Within ML-r²SCAN, the (101) facet of magnesium tetraboride (MgB$_4$) (Pnma) is found to have an estimated energy gap at the surface of 0.00 eV.
Within ML-r²SCAN, the (010) surface of LiTl3O2 (Ibam) is found to have an estimated energy gap at the surface of 1.14 eV.
Within ML-r²SCAN, the (01-12) surface of GaBO3 (R-3c) is found to have an estimated energy gap at the surface of 3.95 eV.
the Mg$_2$N$_3$Sb(100) surface (Cmc2$_1$) was studied in ML-r²SCAN, where its estimated energy gap at the surface equals 1.84 eV.
Within ML-r²SCAN, the Al$_2$BaN$_2$O$_3$Si(100) surface (P2$_1$2$_1$2$_1$) is found to have an estimated energy gap at the surface of 2.52 eV.
Within ML-r²SCAN, the (100) surface of YMoN3 (Ama2) is found to have an estimated energy gap at the surface of 1.46 eV.
Within ML-r²SCAN, the As$_3$IrO$_9$(01$\bar{1}$) surface (P$\bar{1}$) is found to have an estimated energy gap at the surface of 0.14 eV.
The (310) surface of Tl4MgCl6 (Im-3m) was studied in ML-r²SCAN+rVV10, where its estimated energy gap at the surface equals 3.28 eV.